Output of a DFT surrogate (not first-principles results)

amorphous Si$_{0.71}$Hf$_{0.29}$O$_{2}$ by ML-r2SCAN+rVV10 (remark: a learned potential made the glass) => material density 3.98 g/cm³
ZrS$_{3}$O$_{9}$ (#13) by ML-GW (G₀W₀@r2SCAN) => predicted electronic band gap 6.17 eV
Rh (Fm-3m), dilute Mn solute by ML-r2SCAN meta-GGA => heat of solution ΔH$_{sol}$ from the pure element -0.84 eV
Mn$_{3}$Co$_{5}$ (#65) by ML-r2SCAN meta-GGA => shear modulus of elasticity 111 GPa